Approximate values from a learned model for possibly hypothetical materials (not calculations):

- RuSb₂(101) (Pnnm)/CaHI(001) (P4/nmm) junction: ML-r²SCAN+rVV10 with HSE06 band edges valence offset (film less substrate) 2.5 eV
- GaSe(0001) (P-6m2)/HfZrO₄(10-2) (P2₁) [ferroelectric hafnia (210)] junction: ML-r²SCAN+rVV10 with HSE06 band edges valence offset (film less substrate) 1.8 eV
- (130)-oriented BaCaZnP₂ surface (space group Cmc2₁): ML-r²SCAN+rVV10 ionization potential 3.2 eV
- (010)-oriented Sc₂MoP surface (space group Pmmn): ML-DFT-r2SCAN surface energy 1.2 J/m2
- CaZnMg₃₀O₃₂ (space group P4/mmm): ML-DFT-r2SCAN (remark: without LO-TO splitting) highest zone-center phonon 649 cm-1
- Ba6Tc2ON6 (space group R-3): ML-DFT-r2SCAN resistivity at 300 K 171 μΩ cm
- (10-10)-oriented Ti₃C₂As surface (space group P-6): ML-DFT-r2SCAN work function 4.5 eV
- CuZn(110) on LiAlO2(100) (γ-LiAlO2 structure): ML-r²SCAN+rVV10 (remark: this method failed a lab check) work of separation 0.4 J/m²
- KTaO₃/SrZrₓSn₁₋ₓO₃ (x = 0.25) interface, coherently strained to (001)-oriented PbZrO₃: an ML model of a dielectric-dependent hybrid with spin–orbit coupling (remark: this method failed a lab check) hole barrier from the first layer into the second 0.6 eV
- Nb2V2Co4SbP2 (space group I-4m2): ML-DFT-HSE06 estimated band gap 0.0 eV
- LiAgMgSiS₄ (space group P-1): ML-DFT-r2SCAN formation energy -1.0 eV/atom
- β-Al1.25In0.5Ga0.25O3/β-Al0.75In0.5Ga0.75O3 on β-Al0.5In0.25Ga1.25O3(010): an ML model of a dielectric-dependent hybrid with spin–orbit coupling (remark: this method failed a lab check) hole barrier from the first layer into the second -0.2 eV
- HoPTe (space group Pnma), at a temperature of 300 K: ML-DFT-r2SCAN isotopically pure lattice thermal conductivity 5 W/(m K)
- Cs4KTl3Cl8 (space group R-3m): ML-r²SCAN+rVV10 electron effective mass 0.6 m_e
- Ti₂WPdGeSi (space group Pmn2₁): ML-r²SCAN+rVV10 bulk modulus 189 GPa
- InAs₁₋ₓSbₓ (x = 0.125)/AlSb interface, coherently strained to (001)-oriented In₀.₄₃₇₅Al₀.₅₆₂₅Sb: ML-HSE06 with spin–orbit coupling (remark: this method failed a lab check) electron barrier from the first layer into the second 1.4 eV
- (11-1)-oriented In₂Ca₂Si₂O₉ surface (space group P2₁/c): ML-DFT-r2SCAN ionization potential 6.1 eV
- Tl(0001) on KCl(001) (rock salt structure): ML-r²SCAN+rVV10 (remark: this method failed a lab check) work of separation 0.2 J/m²
- BaHBr(001) (P4/nmm)/Cu₂ZnGeS₄(001) (I-42m) junction: ML-r²SCAN+rVV10 with HSE06 band edges valence offset (film less substrate) -1.2 eV
- RaCeTi₂Mn₂O₈ (space group P-62m): ML-DFT-HSE06 estimated band gap 1.4 eV
- HfTi2S3 (space group P-6m2): ML-DFT-r2SCAN formation energy -1.7 eV/atom
- Mg₂ZnSi₃N₆ (space group Pna2₁): ML-DFT-PBEsol shear modulus 106 GPa
- (10-11)-oriented LaCu₂P₂ surface (space group P-3m1): ML-RPBE adsorption energy of Cl by RPBE -0.9 eV
- BaMgGa4Te6Se2 (space group P1): ML-r²SCAN+rVV10 (remark: without LO-TO splitting) highest zone-center phonon 293 cm-1
- Sr2Ni3Ga9 (space group Cmcm): ML-DFT-r2SCAN shear modulus 58 GPa
- NaCrTiO4 (space group P21/m), neutral O vacancy, O-rich: ML-DFT-r2SCAN formation energy 5.3 eV
- Au (space group Fm-3m), dilute Sr solute: ML-DFT-r2SCAN heat of solution from its element -1.4 eV
- (110)-oriented monoclinic double perovskite Sr₂HoSbO₆ surface: ML-DFT-r2SCAN surface energy 1.4 J/m2
- (10-14)-oriented NdVO₂ surface (space group R-3m): ML-r²SCAN+U surface energy 1.0 J/m2
- Zn2InN (space group P3m1): ML-DFT-r2SCAN estimated band gap 0.0 eV
- Fr₂KYBr₆ (space group P2₁/c): ML-r²SCAN+rVV10 electron effective mass 2.5 m_e
- magnesium germanium nitride (MgGeN₂) (space group P-4m2), boron on the germanium site: an ML model of the study of a defect (r²SCAN, against HSE06's band edges) (remark: further charges may be stable) defect's formation energy in mid-gap, under the growth that favours it 2.7 eV